# A fitted model's guesses for materials that may not exist

Calculations on monoclinic barium calcium oxide (Ba₅CaO₆) in C2/m with ML-r²SCAN shifted to the HSE06 gap yield a direct optical absorption onset E_onset at 10 μm⁻¹ of 4.47 eV.
Calculations on LiSrSn2O6(OH) in Ama2 with ML-r²SCAN shifted to the HSE06 gap yield a direct optical absorption onset E_onset at 10 μm⁻¹ of 5.32 eV.